Surrogate-model predictions

The 1NN complex of substitutional H on the Si site with the N-on-C substitution in 4H-SiC (P63mc) was studied in estimated HSE06 (remark: shallow levels aren't counted), where its E(0/-1) − E_VBM equals 1.15 eV.